Estimates from a network trained on simulations for materials that may not exist:

Task: estimate the ML-r2SCAN+rVV10 result for AlBa₃C₂N₇Ti₅ [P1̄].
Answer: predicted bandgap 0.84 eV

Task: estimate the ML-HSE06 + spin-orbit coupling result for the AlAs₀.₅₆₂₅Sb₀.₄₃₇₅/In₀.₈₁₂₅Al₀.₁₈₇₅As heterojunction, (001) orientation, at the in-plane lattice constant of InAs (remark: this method failed a lab check).
Answer: conduction band offset ΔE_c (positive if lower in AlAs₀.₅₆₂₅Sb₀.₄₃₇₅) -0.77 eV

Q: What does ML-r2SCAN with HSE06 band edges give for Hf at the Sc position in calcium scandate [Cmcm] (at the allowed chemical potentials that minimize its formation energy) (remark: further charges may be stable)?
A: The formation energy with the Fermi level at midgap is -1.90 eV.

Q: What does ML-r2SCAN and HSE06 give for CaCuF₄ [P321]?
A: The static k value is 7.4.

Q: What does ML-r2SCAN+rVV10 give for Hf₃AlN(001)/AlGa₃N₄(010) [wurtzite (11-20)] (remark: this method failed a lab check)?
A: The work of separation (WoS) is 2.59 J m-2.

Task: estimate the ML-HSE06 + spin-orbit coupling result for the Al₀.₈₁₂₅Ga₀.₁₈₇₅Sb/InAs₀.₀₆₂₅P₀.₉₃₇₅ heterojunction, (110) orientation, at the in-plane lattice constant of InP (remark: this method failed a lab check).
Answer: conduction band offset ΔE_c (positive if lower in Al₀.₈₁₂₅Ga₀.₁₈₇₅Sb) -0.46 eV

Task: estimate the ML-r2SCAN with HSE06 band edges result for Si on Bi's site in Bi2O2(SO4) [C2/c] (remark: further charges may be stable).
Answer: (0/-) defect level above the top of the valence band 3.18 eV

Task: estimate the ML-r2SCAN+U and HSE06 result for B₄Mn₃O₁₂Y [R3].
Answer: high-frequency dielectric constant ε_∞ 3.97

Q: What does ML-HSE06 + spin-orbit coupling give for Zn0.25Cd0.5Mg0.25S/Al0.1875Ga0.8125As on GaAs(110) (remark: this method failed a lab check)?
A: The conduction band offset ΔE_c (positive if lower in Zn₀.₂₅Cd₀.₅Mg₀.₂₅S) is 0.37 eV.

Q: What does ML-DFT-r2SCAN give for As₁₃PRhSi₁₇ [P1]?
A: The plasma energy ħω_p is 1.17 eV.

Task: estimate the ML-r2SCAN+rVV10 and HSE06 result for Cl₂H₃Hf₂O₂Tc [P1̄].
Answer: high-frequency dielectric constant ε_∞ 5.93

Task: estimate the ML-r2SCAN+rVV10 result for amorphous Ta94Y6 oxide (remark: a learned potential made the glass).
Answer: formation energy -3.07 eV atom⁻¹

Task: estimate the ML model of a dielectric-dependent hybrid + spin-orbit coupling result for the KTaO₃/Ba₀.₅Sr₀.₅TiO₃ heterojunction, (001) orientation, at the in-plane lattice constant of Sr₀.₅Pb₀.₅Hf₀.₅Sn₀.₅O₃ (remark: this method failed a lab check).
Answer: conduction band offset ΔE_c (positive if lower in KTaO₃) -0.20 eV

Q: What does ML-DFT-r2SCAN give for BaMgAl4C4 [P-3m1]?
A: The high-frequency dielectric constant ε_∞ (r2SCAN) is 8.5.

Q: What does ML-r2SCAN+rVV10 give for the interface between Bi(0001) and Ta₂C(011̄1) (remark: this method failed a lab check)?
A: The interfacial cleavage energy is 1.30 J m-2.

Task: estimate the ML-DFT-HSE06 result for GaHf₂InO₁₀TaTl [I4̄2m].
Answer: predicted bandgap 3.11 eV

Q: What does ML-r2SCAN+U and HSE06 give for Co₉FeO₂₀ [P1̄]?
A: The static k value is 12.6.

Q: What does ML-r2SCANh give for uranyl molybdate [R3̄] (remark: without LO-TO splitting)?
A: The highest-frequency Γ mode without LO–TO splitting is 962 cm^-1.

Task: estimate the ML-r2SCAN with hybrid band edges result for the monolayer WSe₂/a-Hf₀.₆Ti₀.₄O₂ interface (remark: a learned potential made the glass; this method failed a lab check).
Answer: electron tunneling barrier 0.52 eV

Task: estimate the ML-DFT-r2SCAN result for FeNbO₆Ti [P4₂nm].
Answer: predicted bandgap 1.63 eV

Q: What does ML-r2SCAN+rVV10 give for amorphous Zr93Sc7 oxide (remark: a learned potential made the glass)?
A: The formation energy is -3.68 eV atom⁻¹.

Task: estimate the ML-r2SCAN+rVV10 with HSE06 band edges result for CaGa₂As₂(101̄4) on a BaZrO₃(100) substrate, lattice match 2.
Answer: valence band offset ΔE_v (positive if lower in BaZrO₃) 4.53 eV

Q: What does ML-r2SCAN with HSE06 band edges give for N on O's site in YOF [P4/nmm] (in the growth that favours it most) (remark: further charges may be stable)?
A: The formation energy with the Fermi level at midgap is 1.30 eV.

Q: What does ML-DFT-r2SCAN give for As₄HfLaScSm [P4̄m2]?
A: The intrinsic resistivity at 300 K is 27.3 micro-ohm cm.